Values estimated by a neural network for real and hypothetical materials (not calculations).

ML-r2SCAN meta-GGA run on Pb4As3Zn (P4/mmm) finished: second-order elastic constant C66 = 27 GPa
ML-HSE06 hybrid DFT run on SrBaSi (Pnma), Ba(i) defect (remark: further charges may be stable) finished: (0/+1) defect level below the bottom of the conduction band = 0.0 eV
ML-r²SCAN and r²SCAN+rVV10 run on ordered Ba0.25Ca0.75Te (P63/mmc) finished: ionic contribution to the dielectric constant = 6
ML-r2SCAN meta-GGA run on V2Mn3CoSi2 (R3m) finished: μ0M = 0.07 T
ML-r2SCAN meta-GGA run on YbRh2Si2 (I4/mmm) finished: mean imaginary dielectric constant ε₂ due to interband transitions at wavelengths of 800 to 2500 nm = 38
ML-r²SCAN shifted to the HSE06 gap run on La2O3 (C2/m) finished: Δn (long-wavelength limit) = 0.04
ML-r2SCAN meta-GGA run on ScMgAgSi (F-43m) finished: volume = 18 A^3/atom
ML-r2SCAN meta-GGA run on In4Pd6Pt9 (P6/mmm) finished: real part of the dielectric constant at a wavelength of 633 nm = -9
ML-r²SCAN+rVV10 shifted to the HSE06 gap run on Cs2Sr3Se4 (Ibam) finished: Abbe number (νd) = 16
ML-r²SCAN+rVV10 run on Ca3SnO4 (Pm), at 300 K finished: off-diagonal contribution to lattice thermal conductivity in percent = 6
ML-r²SCAN with HSE06 band edges run on SiC (P3m1), Co(Si) defect (remark: further charges may be stable) finished: (-1/0) defect level below the bottom of the conduction band = 1.2 eV
ML-r²SCAN+rVV10 run on Ca3Sn4Te8 (C2/m) finished: unscreened Drude ħω_p = 2.0 eV
ML-r²SCAN+rVV10 and r²SCAN run on PS2F (P212121) finished: max. energy harvesting FoM = 0.2 GPa
ML-r2SCAN meta-GGA run on BaZnPo2O7 (Ama2), at 300 K finished: isochoric volumetric heat capacity = 2.3 MJ/(m³ K)
ML-r²SCAN+rVV10 shifted to the HSE06 gap run on SrP2F12 (P-1) finished: Δn (long-wavelength limit) = 0.006
ML-r²SCAN shifted to the HSE06 gap run on güggenite (Cu2MgO3) finished: linear absorption coefficient (direct transitions, 589 nm) = 0 per μm
ML-r²SCAN+rVV10 run on B9H16O4 (C2/c) finished: energy separation between the two highest valence bands = 0.00 eV
ML-r2SCAN meta-GGA run on BaCa2Ge4 (Immm) finished: ωp,max = 4.4 eV
ML-r2SCAN meta-GGA run on Mg2V3In2 (R-3m) finished: position of the lowest plasmon resonance = 14 eV
ML-r²SCAN+rVV10 shifted to the HSE06 gap run on RbSrCdBr5 (C2/c) finished: Δn (long-wavelength limit) = 0.027
ML-HSE06 hybrid DFT run on Li5Fe3Ag2O10 (P1) finished: predicted direct gap Eg^dir = 1.6 eV
ML-r²SCAN with spin–orbit coupling run on LiKTiF6 (P312) finished: valence-band spin splitting Δv = 1.0 meV
ML-r²SCAN+rVV10 run on LiZrBr4 (Cccm) finished: unscreened Drude ħω_p = 2.0 eV
ML-r2SCAN meta-GGA run on Sc4Pt2RhCo (R-3m) finished: resistivity × MFP along the best axis = 17 ×10⁻¹⁶ Ω m²
ML-r2SCAN meta-GGA run on Hf2MoCu (Fm-3m) finished: mean imaginary dielectric constant ε₂ due to interband transitions at wavelengths of 800 to 2500 nm = 45
ML-r²SCAN+rVV10 run on YSc3Te2 (C2/m) finished: DOS at EF = 0.55 per eV per atom
ML-r²SCAN+U and HSE06 run on Sr3FeNbO7 (I4mm) finished: maximum shear piezoelectric coefficient d = 19 pC/N
ML-r²SCAN+rVV10 shifted to the HSE06 gap run on Cs2NpCl2Br4 (I4/mmm) finished: direct absorption onset at α = 1 μm⁻¹ = 3.6 eV
ML-HSE06, of the electrons alone, at long wavelengths run on ErSb3O9 (C2/m) finished: refractive index (RI) = 1.9
ML-r²SCAN+rVV10 run on rhombohedral Pt2Te3(0001) on top of rhombohedral Al2O3(11-23), lattice match 2 finished: interface dipole potential = -0.3 eV
ML-r²SCAN with HSE06 band edges run on ordered Mg0.8Zn0.2O (C2/m), H(i) defect, in the growth that favours it most (remark: further charges may be stable) finished: formation energy E_f of the defect with charge -1 for a Fermi level at the top of the valence band = 8.1 eV
ML-r²SCAN+U and HSE06 run on TlCo3(SO4)2(OH)6 (P-1) finished: double refraction = 0.03